Estimates from a network trained on simulations for real and hypothetical materials (not first-principles results).

Ba2MnCrO6 (Fm-3m) by ML-HSE06, on the structure from r2SCAN+U → ε∞ 6.44
Cs2Li2V2GePbO10 (P1) by ML-HSE06 → ε∞ 3.08
Al8 La2 Mg3 S10 Te8 (R-3m) by ML-r²SCAN → r2SCAN electronic dielectric constant 5.43
Cu4 O5 W1 (Cm) by ML-r²SCAN → ε∞ 6.66
Al1 Cd1 Li1 P2 (I-4) by ML-r²SCAN → r2SCAN electronic dielectric constant 8.2
Ba2 Be1 H6 (P-3m1) by ML-HSE06 → ε∞ 4.11
Cd1 Mg6 O18 Sc6 Zr1 (R-3) by ML-r²SCAN → ε∞ 3.83
BaSrBeWO6 (I4/m) by ML-r²SCAN → ε∞ 4.37
B2 Ge1 Mg1 O6 (R-3) by ML-HSE06 → ε∞ 3.05
Fe1 Mg3 Te4 (Pm-3m) by ML-PBEsol+U → ε∞ 11.5
Li2TaTiP4O14 (P21) by ML-HSE06 → ε∞ 2.69
O5 Ru1 Tb2 (P21/c) by ML-r2SCAN and HSE06 → ε∞ 5.10
H3 La3 N4 (P2) by ML-HSE06 → ε∞ 5.76
I1 In1 Pb1 Se1 (P21) by ML-HSE06 → ε∞ 9.8
Al1 Co1 H2 O4 (Pm) by ML-HSE06 → ε∞ 3.84
Bi2 Lu5 Nb2 O24 Pr5 (P3m1) by ML-HSE06 → ε∞ 4.55